Surrogate-model predictions

CuAu-I ordered In0.5Ga0.5As (P-4m2, no. 115), cobalt–manganese defect pair (Co_i–Mn_i), ordered alloy by ML-HSE06 (remark: shallow levels aren't counted) => ε(2+/+) − E_v 0.26 eV